Output of a DFT surrogate for known or invented materials

When intermetallic HfCu4Be (R3m, No. 160) is calculated with ML-DFT-LDA, the shear modulus μ is 80 GPa.

When RhCo/a-HfO2 is calculated with ML-r²SCAN (remark: a learned potential made the glass), the unrelaxed work of separation is 1.88 J m-2.